ML-DFT (r2SCAN) predicts that non-crystalline Si–Ta–Y–O–N (14.4 at.% Si, 11.9 at.% Ta, 9.7 at.% Y, 45.4 at.% O and 18.5 at.% N) (remark: a learned potential made the glass) has a ΔE_f of -2.56 eV/atom.